Estimated by a model fitted to DFT

Q: What does ML-estimated r2SCAN+rVV10 give for Hf(0001) on a Mo2N(001) substrate (remark: this method has passed no lab check, and failed one on pairs that react)?
A: The work of separation is 4.36 J/m^2.

Task: estimate the ML-estimated r2SCAN+rVV10 result for hexagonal Tc(0001) on top of α-MoGe2(001).
Answer: work of separation 4.01 J/m^2

Q: What does ML-estimated r2SCAN+rVV10 give for R-3 Ba2BiSbO6(0001) on P-62m NaO(0001)?
A: The work of separation is 1.25 J/m^2.

Task: estimate the ML-estimated r2SCAN+rVV10 result for rhombohedral Sr2NBr(0001) on top of orthorhombic BaPdS2(010).
Answer: work of separation 0.33 J/m^2

Task: estimate the ML-estimated r2SCAN+rVV10 result for cubic LaZn(111) on top of cubic MgAu(110).
Answer: work of separation 1.93 J/m^2

Q: What does ML-estimated r2SCAN+rVV10 give for hexagonal SrPd5(10-10) on top of β-Mo2N(001)?
A: The work of separation is 3.27 J/m^2.

Task: estimate the ML-estimated r2SCAN+rVV10 result for tetragonal Mo5Ge3(100) on top of α-MoB(001).
Answer: work of separation 2.71 J/m^2

Q: What does ML-estimated r2SCAN+rVV10 give for Hf(0001) on a tetragonal zirconia-type HfO2(001) substrate (remark: this method failed a lab check: a work of adhesion's change between two substrates)?
A: The work of separation is 2.42 J/m^2.

Task: estimate the ML-estimated r2SCAN+rVV10 result for hexagonal CdSe(10-10) on top of rhombohedral KPrO2(0001).
Answer: work of separation 0.36 J/m^2

Q: What does ML-estimated r2SCAN+rVV10 give for orthorhombic Ta5B6(010) on top of orthorhombic Li2PdO2(011) (remark: this method failed a lab check: work of separation)?
A: The work of separation is 1.21 J/m^2.

Task: estimate the ML-estimated r2SCAN+rVV10 result for hexagonal SrPd5(11-21) on top of orthorhombic BaI2(001) (remark: this method failed a lab check: work of separation).
Answer: work of separation 0.93 J/m^2

Task: estimate the ML-estimated r2SCAN+rVV10 result for Chevrel-phase Mo3Te4(10-11) on top of cubic Mo3Ge(110).
Answer: work of separation 2.59 J/m^2